Machine-learning estimates, not calculations

Within estimated hybrid DFT (HSE06), a gallium–beryllium defect pair (Ga_Zn–Be_Zn) in ZnO (zinc oxide) is found to have a pair binding energy for Be_Zn× + Ga_Zn• ⇌ (Be_Zn–Ga_Zn)• (positive if bound) of -0.01 eV.